{"compound": "Sr5Fe3RuW8O36", "space_group": "I-42m", "method": "ML-r²SCAN+U+rVV10", "predicted bandgap [eV]": 1.37}